At the ML-r2SCAN+rVV10 level, GaZnAlSnOx glass (Ga:Zn:Al:Sn = 34:32:19:15) (remark: a learned potential made the glass) shows a formation energy of -2.08 eV/atom. At the ML-r2SCAN+rVV10 level, TeBaOx glass (Te:Ba = 85:15) (remark: a learned potential made the glass) shows a formation energy of -1.37 eV/atom. According to ML-r2SCAN+rVV10, P–Te–Se glass (15 at.% P, 70 at.% Te and 15 at.% Se) (remark: a learned potential made the glass) has a formation energy of 0.12 eV/atom. According to ML-r²SCAN, Fe–Co–Nb glass (84 at.% Fe, 8 at.% Co and 8 at.% Nb) (remark: a learned potential made the glass) has a formation energy of 0.12 eV/atom. According to ML-r2SCAN+rVV10, Ge-O-N glass (N/(N+O) = 0.37) (remark: a learned potential made the glass) has a formation energy of -1.11 eV/atom. According to ML-r2SCAN+rVV10, NbTiTaOx glass (Nb:Ti:Ta = 78:15:7) (remark: a learned potential made the glass) has a formation energy of -2.92 eV/atom. According to ML-r2SCAN+rVV10, Ge–Si–As glass (38 at.% Ge, 28 at.% Si and 34 at.% As) (remark: a learned potential made the glass) has a formation energy of 0.07 eV/atom. According to ML-r²SCAN, Co–Si–B glass (83 at.% Co, 3 at.% Si and 14 at.% B) (remark: a learned potential made the glass) has a formation energy of 0.04 eV/atom. According to ML-r2SCAN+rVV10, amorphous B68Si20Al7Sb5 oxide (remark: a learned potential made the glass) has a formation energy of -2.60 eV/atom. According to ML-r2SCAN+rVV10, Si–C–O–H glass (11 at.% Si, 29 at.% C, 6 at.% O and 54 at.% H, ρ = 1.908 g/cm³) (remark: a learned potential made the glass) has a formation energy of -0.36 eV/atom. According to ML-r2SCAN+rVV10, Hf–Nb–C glass (12 at.% Hf, 5 at.% Nb and 83 at.% C, ρ = 2.367 g/cm³) (remark: a learned potential made the glass) has a formation energy of 0.27 eV/atom. At the ML-r2SCAN+rVV10 level, amorphous Ge83Y17 oxide (remark: a learned potential made the glass) shows a formation energy of -2.04 eV/atom. According to ML-r2SCAN+rVV10, amorphous Ni66Al34 oxynitride with 28% N (remark: a learned potential made the glass) has a formation energy of -1.65 eV/atom. At the ML-r2SCAN+rVV10 level, Hf-La-Ba-O-N glass (cation ratio Hf:La:Ba = 61:20:19, N/(N+O) = 0.29) (remark: a learned potential made the glass) shows a formation energy of -3.02 eV/atom. At the ML-r2SCAN+rVV10 level, amorphous Sb48Sr30Si22 oxide (remark: a learned potential made the glass) shows a formation energy of -2.32 eV/atom. At the ML-r2SCAN+rVV10 level, MgSiSnOx glass (Mg:Si:Sn = 78:16:6) (remark: a learned potential made the glass) shows a formation energy of -2.83 eV/atom.